Learned estimates of DFT results for possibly hypothetical materials.

crystal	space group	case	functional	remark	result
K3RbAg24F20(0 0 1)	P21	-	ML-r²SCAN+rVV10	-	surface energy 0.5 J/m²
Ba2Zn3F10	C2/m	F(i), under the most favorable growth conditions for the defect	ML-r²SCAN with HSE06 band edges	further charges may be stable	formation energy with Fermi level in mid gap -0.4 eV